## TlTaF6 (space group R-3)
ML-r2SCAN results
electron effective mass m*: 6.3 m0

## tetragonal YNbPd2Se5(103) (space group P4/mmm)
ML-r2SCAN+rVV10 results
specific surface energy: 0.51 J/m2